Estimates, from a fitted model

compound | ML-estimated highest zone-centre phonon frequency [cm⁻¹]
La0.95In0.05Ni0.84Bi2.04 = 171
Al3Na3Se8W = 415
RbNb0.63Sb0.37O3 = 883
HOsS2 = 1546
NiP2O6 (nickel(II) metaphosphate) = 1269
Cl2H8O13P2V2 = 3113
Fe4Ga3LaO12 = 729
EuO4Tb2 = 544